Machine-learning estimates, not calculations

* Pt3Sn(111) on top of lithium niobate-structured lithium tantalate (11−20): ML-predicted r2SCAN+rVV10 (remark: this method failed a lab check: a work of adhesion's change between two substrates) ideal work of separation (W_sep) 1.1 J/m2
* TbMg(100) on ditantalum silicide (211): ML-predicted r2SCAN+rVV10 separation work 3.1 J/m2